* Rh5As2 in Pnma: ML-r2SCAN+rVV10 rigidity modulus 60 GPa
* rhombohedral MoNd6O12 in R-3: ML-DFT-r2SCAN rigidity modulus 60 GPa
* Cd4Au3Ge in R32: ML-DFT-r2SCAN rigidity modulus 18 GPa
* trigonal WLa2O6 in P31c: ML-DFT-r2SCAN rigidity modulus 52 GPa
* CaPt5Sb2 in Immm: ML-DFT-r2SCAN rigidity modulus 36 GPa
* orthorhombic Al5Pd2Ag in Immm: ML-DFT-r2SCAN rigidity modulus 47 GPa
* rhombohedral PdZnBa3O6 in R-3c: ML-DFT-r2SCAN rigidity modulus 46 GPa
* orthorhombic CoLaB3O7 in Cmme: ML-r2SCAN+U rigidity modulus 115 GPa
* rhombohedral NpAc3K3S8 in R-3m: ML-r2SCAN+rVV10 rigidity modulus 19 GPa
* NbTe3Br in C2/c: ML-r2SCAN+rVV10 rigidity modulus 11 GPa
* Li2Ba5Mg3H18 in R-3: ML-DFT-r2SCAN rigidity modulus 26 GPa
* tetragonal Ni2YP2 in I4/mmm: ML-DFT-r2SCAN rigidity modulus 92 GPa
* Y2In4Po3S6 in P-42c: ML-r2SCAN+rVV10 rigidity modulus 19 GPa
* tetragonal RhIr2TiY2La3 in P4/mmm: ML-DFT-r2SCAN rigidity modulus 23 GPa
* hexagonal LuSc4As3 in P63/mmc: ML-DFT-PBEsol rigidity modulus 48 GPa
* orthorhombic Zr4LaN6 in Cmcm: ML-DFT-r2SCAN rigidity modulus 123 GPa
* cubic NbTiLaBaO6 in P-43m: ML-DFT-r2SCAN rigidity modulus 88 GPa
* La5Y4Al4Sn8Rh2 in P3m1: ML-DFT-r2SCAN rigidity modulus 45 GPa
* tetragonal Al2IrMn in P4/mmm: ML-DFT-r2SCAN rigidity modulus 98 GPa
* tetragonal MnNbFeSi4Ru6 in P4/mmm: ML-DFT-r2SCAN rigidity modulus 123 GPa
* rhombohedral PtFe2H3 in R32: ML-DFT-r2SCAN rigidity modulus 58 GPa
* tetragonal RuZr2Si2 in P4/mbm: ML-DFT-r2SCAN rigidity modulus 112 GPa
* AgHgVSe4 in Pnma: ML-DFT-r2SCAN rigidity modulus 10 GPa
* Al32PN31 in P-43m: ML-DFT-r2SCAN rigidity modulus 126 GPa
* Mn7Cu21Ni27Pd9 in P2/m: ML-DFT-r2SCAN rigidity modulus 73 GPa
* monoclinic VPbTe4 in P2/m: ML-r2SCAN+rVV10 rigidity modulus 13 GPa
* monoclinic GdLaSiO5 in P21/c: ML-DFT-r2SCAN rigidity modulus 54 GPa
* trigonal Al4Mo3B2 in P-3m1: ML-DFT-PBEsol rigidity modulus 93 GPa
* YRh6Sb4 in P-6m2: ML-DFT-r2SCAN rigidity modulus 49 GPa
* hexagonal Ga2Ni3Tb in P6/mmm: ML-DFT-r2SCAN rigidity modulus 72 GPa
* tetragonal HfBa3O5 in P4/ncc: ML-DFT-r2SCAN rigidity modulus 32 GPa
* trigonal Ni5Ir in P-3m1: ML-DFT-r2SCAN rigidity modulus 107 GPa